Estimates, from a fitted model

# ML-estimated elastic constant C33 [gigapascals]; ML-estimated volume per atom V₀ [Å³]; ML-estimated room-temperature thermal conductivity [W/(m K)]
CeAl₅Rh intermetallic: 191 18.4 28.0
CoSn₂₁Ru₉ intermetallic: 226 19.5 5.1
GaGe2: 110 21 22.7
europium molybdenum oxide (Eu₂Mo₃O₈): 241 12.9 3.94
F (P6₃/mmc, No. 194): 10.6 15.1 2.47
CeRhAg5: 150 18.7 29.3
Ce₂C₂O₇ (P4₁, No. 76): 156 12.4 2.43
gallium vanadium oxide (GaVO₄): 173 11.9 3.86
HfIn₂ intermetallic: 159 22 19.9
CeNi₂N₂C: 302 11.5 7.2
lanthanum telluride (La₁₀Te₁₉): 109 31 16.0
HfFeSiC₂: 355 11.3 14.3
Mn2.8Si1.2: 273 12.1 5.1
HoNi2B2S: 252 12.2 16.7
Mn3Zn40: 129 14.9 37.1
AgYS2: 99 23 1.17